These notes report only estimates from a machine-learned model of what the named methods would give, not calculations or measurements. Some random noise has been added.

With the estimated r2SCAN functional, the energy of segregation (dopant at the optimal interface site minus dopant in the semiconductor) for an interstitial Al atom located at the Si(110)/Gd3Si5 (AlB2 type with ordered vacancies) boundary (remark: an idealized interface) works out to -2.9 eV.
Our estimated r2SCAN estimate of the energy of segregation (dopant at the optimal interface site minus dopant in the semiconductor) for an extra B atom between lattice sites placed at the Cd (hcp)-on-Si(110) interface (remark: an idealized interface) is about -2.0 eV.
With exchange and correlation described by estimated r2SCAN, the interfacial work of separation (both surfaces relaxed, impurity retained by the one that binds it more strongly) for Au(001) on MoB2(10-14) (rhombohedral MoB2 structure) with H at a dose of 1.3e15 cm^-2 where the two meet (remark: not checked against measurements) is 0.6 J/m².
As for a dopant-vacancy complex of composition In2Al2V in Ge (Fd-3m) (remark: all defects neutral), the total cluster binding energy with estimated HSE06 comes out at 3.4 eV.
Q: What is the estimated r2SCAN best-site segregation energy (interface minus semiconductor interior) for As substituting for Si placed at the Pt2Si-on-Si(111) interface (remark: an idealized interface)? A: about -0.5 eV.
Based on estimated HSE06, the pair binding energy for the Co interstitial and C at a site normally held by O in adjacent positions in the tetragonal SrTiO3 lattice (remark: all defects neutral) is estimated at 3.42 eV.
